Machine-learning estimates, not calculations

Task: estimate the ML-predicted r2SCAN+rVV10 result for the ilmenite-structured MgTiO₃(0001)–Ti(0001) interface (remark: this method failed a lab check: a work of adhesion's change between two substrates).
Answer: work of separation 2.53 J/m²

Q: What does ML-predicted r2SCAN+rVV10 give for the PtTe₂(0001) [P3̄m1]/Ac(111) [Fm3̄m] interface?
A: The work of separation is 1.98 J/m².

Task: estimate the ML-predicted r2SCAN+rVV10 result for the cubic perovskite-structured SrMoO₃(110)–Zn(0001) interface (remark: this method has passed no lab check, and failed one on pairs that react).
Answer: work of separation 0.87 J/m²

Q: What does ML-predicted r2SCAN+rVV10 give for the P(010) [Cmce]/GaN(110) [F4̄3m] interface?
A: The work of separation is 0.93 J/m².

Task: estimate the ML-predicted r2SCAN+rVV10 result for Pm-3m LaB6(111) on Pnnm FeP2(001) (remark: this method failed a lab check: work of separation).
Answer: work of separation 2.34 J/m²

Q: What does ML-predicted r2SCAN+rVV10 give for the V(100) [Im3̄m]/BaAg₅(101̄0) [P6/mmm] interface?
A: The work of separation is 2.52 J/m².

Q: What does ML-predicted r2SCAN+rVV10 give for the ScN(100) [Fm3̄m]/TeO₃(011̄2) [R3̄c] interface?
A: The work of separation is 2.17 J/m².

Q: What does ML-predicted r2SCAN+rVV10 give for the B-ended aluminium diboride-structured MgB₂(0001)–Bi(0001) interface (remark: this method has passed no lab check, and failed one on pairs that react)?
A: The work of separation is 1.38 J/m².